| formula | symmetry | case | functional | remark | result |
|---|---|---|---|---|---|
| CsAgO (110) [I4/m]/Ba3P4 (100) [Fdd2] interface | - | - | ML-r2SCAN+rVV10 | this method failed a lab check | work of separation 0.6 J/m² |
| (0 0 1)-oriented Tm2Te4O11 surface | C2/c, monoclinic | - | ML-DFT-r2SCAN | 4f levels left out | ionization potential 5.8 eV |
| RaCuSi2O6 | I4/mmm, tetragonal | - | ML-DFT-r2SCAN | - | electronic permittivity 3.1 |
| MgMn2FeAs3O12 | R3 | - | ML-DFT-HSE06 | - | estimated band gap 2.8 eV |
| (1 1 0)-oriented RbCaNbS4 surface | P21/m, monoclinic | - | ML-DFT-r2SCAN | - | surface energy 0.2 J/m² |
| body-centered cubic Mo | - | dilute Co impurity | ML-DFT-r2SCAN | - | heat of solution from its element 0.9 eV |
| MgZnO (Mg content 12.5%)/In0.0625Al0.6875Ga0.25N, strained to ZnO (0001) | - | - | ML-HSE06 + spin-orbit coupling | this method failed a lab check | electron barrier from the first layer into the second 0.8 eV |
| KAl3F10 | Pca21, orthorhombic | Cr dopant on an Al site (CrAl), Δμ at the growth limit of lowest defect ΔHf | ML-r2SCAN with HSE06 band edges | further charges may be stable | formation energy with Fermi level in mid gap 0.1 eV |
| Cu4Ag3Sb8AuSe16 | C2/m | Se migration by the vacancy mechanism, charge: -2, path: the easiest | ML-r2SCAN+rVV10 on a learned potential's paths | - | migration barrier 0.8 eV |
| RuMg2SnO6 | Pnma, orthorhombic | - | ML-DFT-r2SCAN | - | electronic permittivity 5.6 |
| Hf2Zr2TaTiSn3 | P1 | (100) surface | ML-DFT-r2SCAN | - | work function 3.8 eV |
| (0 1 1)-oriented SrY4Ga2Sn2Rh7 surface | Immm, orthorhombic | - | ML-DFT-r2SCAN | - | work function 3.2 eV |